Estimates, from a fitted model

Columns: ML-estimated direct band-gap energy [eV]; ML-estimated bulk modulus B [GPa]; ML-estimated band gap [eV]; ML-estimated volume per atom V₀ [Å³]; ML-estimated isotropic shear modulus [GPa]
PrGa2SbAs2: 0.65, 72, 0.32, 24.1, 37
Ag3Te2: 0.60, 51, 0.43, 24.3, 13
Ge0.97Ga0.03: 0.79, 70, 0.66, 22.9, 43
(CH3OH3)3Bi2I9: 2.3, 11.1, 1.6, 19.00, 5.5
Ba4SiO6 (R-3c, rhombohedral): 4.4, 77, 4.5, 17.33, 35
CaZnSe2: 2.9, 51, 2.8, 24.1, 25
K2Ge2Pt (P-3m1, trigonal): 0.78, 31.6, 0.70, 28.2, 16
NaBiMo2O8: 3.4, 70, 3.0, 13.60, 29
InSbSe3: 1.4, 33.5, 1.2, 26.4, 15
LiLuP2Se6: 2.4, 32.4, 2.1, 24.0, 16
I2O7 (C2/c, monoclinic): 3.2, 28.5, 3.1, 14.37, 23
(CH3GeH3)3Bi2Br9: 3.0, 10.4, 2.0, 17.97, 5.2
YbTlCl4: 3.0, 21.5, 3.5, 29.2, 10
YISe: 3.2, 22.9, 3.0, 34.2, 14
Ba(BC)2: 1.4, 96, 1.2, 13.24, 80
KCu3O8 (C2/m): 1.6, 39.2, 1.5, 13.44, 20